All results below come from a machine-learned surrogate that estimates what the named method would give; none is a calculation or measurement. Some random noise has been added.

Going by ML-HSE06, the pair binding energy (energy of the isolated neutral defects minus that of the neutral pair) for a defect pair in quartz-type GeO2 with Pt occupying one Ge site next to B at a site normally held by Ge should be 2.20 eV.
ML-r2SCAN minimum segregation energy (interface minus semiconductor interior, at the most favourable site) for the Sc interstitial at the plane of contact between LaSi and Ge(001) (remark: an idealized interface): -2.5 eV.
For the pairing energy (isolated neutral defects minus neutral pair, positive if bound) for Cr at an interstitial site immediately neighbouring substitutional Ba on the B site in bulk hexagonal BN, the ML-HSE06 value is 5.7 eV.
The ML-HSE06 pair binding strength (energy by which the neutral pair lies below its separate neutral constituents) for one As atom in place of a host Ce atom directly beside the Sc interstitial in CeO2 is about 3.0 eV.
Note that the ML-HSE06 defect-pair binding energy (all species neutral, positive for attraction) for the first-neighbour pair formed by vanadium on the Ge sublattice and the Co-on-Ge substitution in SiGe (F-43m) is about 1.1 eV.
